Zr4MgBaGeTeS12 [P-1, #2], at 300 kelvin
functional: ML-r²SCAN
κL (isotopically pure): 1.26 W/(m·K)

film of cubic PbSe(100) on hexagonal Ba4Ta2O9(10-10)
functional: ML-r²SCAN+rVV10 with HSE06 band edges
valence band lineup (film measured from the substrate): 1.91 eV